Estimates from a network trained on simulations for real and hypothetical materials (not first-principles results)

[ML-r2SCAN with HSE06's shift] amorphous 78.3SiO2·13SrO·4.9Na2O·3.8Y2O3 (remark: a learned potential made the glass; this method failed a lab check): n at 633 nm = 1.551